Q: What does ML-DD-RSH-CAM give for a silver vacancy defect in AgGaSeS in Cc (remark: further charges may be stable)?
A: The (-1/0) charge transition level above the VBM is 0.07 eV.

Q: What does ML-r²SCAN with HSE06 band edges give for chromium substituting for scandium in ScAuSn in F-43m (remark: further charges may be stable)?
A: The (-1/0) charge transition level above the VBM is 0.09 eV.

Task: estimate the ML-r²SCAN with HSE06 band edges result for chlorine substituting for oxygen in Cu2WO4 in P-1 (remark: further charges may be stable).
Answer: (-1/0) charge transition level above the VBM 1.88 eV

Task: estimate the ML-r²SCAN with HSE06 band edges result for N on S's site in Ag2MgSnS4 in I-4 (remark: further charges may be stable).
Answer: (-1/0) charge transition level above the VBM 0.85 eV